Estimates, from a fitted model

# ML-estimated lowest direct gap [eV]; ML-estimated average volume per atom [Å³]; ML-estimated coefficient of thermal conductivity [W/(m K)]; ML-estimated Debye temperature [kelvin]; ML-estimated point of fusion [kelvins]
Ag3NbSe4 = 2.43 27.5 1.0 160 1100
Ca2MgO6S = 7.35 11.53 3.0 590 1700
Ce2Cl15Rb6Y = 3.66 32.8 0.73 180 960
ZrS1.82Se0.18 = 1.79 22.9 4.6 270 1600
K1.5Na0.5PtC2 = 1.77 22.7 2.9 240 1200
Zn0.45Mg2.55PN = 2.12 14.80 4.1 560 1600
cesium tetraiodozincate (P2_1) = 4.25 47.0 0.45 96 730
Cs2AgInBr1.76I4.24 (Fm-3m) = 1.66 39.6 0.32 120 730